CdF2 in Fm-3m was studied in ML-DFT (r2SCAN), where its phonon free energy Fph(600 K) equals -113 meV atom⁻¹.

Within ML-DFT (r2SCAN), Sr2RuPtO6 in R-3 is found to have a phonon free energy Fph(600 K) of -78 meV atom⁻¹.